Machine-learning estimates for known or invented materials (not simulated directly):

ML-r²SCAN run on monoclinic Gd4BGe2Br3 (P21/m) finished: lowest bulk plasmon energy = 14 eV
ML-r²SCAN+rVV10 run on orthorhombic Ga4SbTe10S3 (Cmcm) finished: lowest bulk plasmon energy = 15 eV
ML-r²SCAN run on Mg2NiZn3 (P4/mmm) finished: lowest bulk plasmon energy = 13 eV
ML-r²SCAN run on Tb6BP5 (C2/m) finished: lowest bulk plasmon energy = 16 eV
ML-r²SCAN run on orthorhombic Ba4I3Br (Cmmm) finished: lowest bulk plasmon energy = 3 eV
ML-r²SCAN run on tetragonal Ba2Zn2Ga2NiPt3 (P-4) finished: lowest bulk plasmon energy = 11 eV
ML-r²SCAN+U run on cubic CoRu2O4 (Fd-3m) finished: lowest bulk plasmon energy = 5 eV
ML-r²SCAN run on TaAlVCoPt16 (P-3m1) finished: lowest bulk plasmon energy = 23 eV
ML-r²SCAN run on orthorhombic ZrGaCu2 (Pmmm) finished: lowest bulk plasmon energy = 15 eV
ML-r²SCAN run on rhombohedral Tl2SnS (R3m) finished: lowest bulk plasmon energy = 11 eV
ML-r²SCAN run on monoclinic La8AgMn2 (Pm) finished: lowest bulk plasmon energy = 11 eV
ML-r²SCAN run on monoclinic Hf2Ta3Zn4In (C2/m) finished: lowest bulk plasmon energy = 17 eV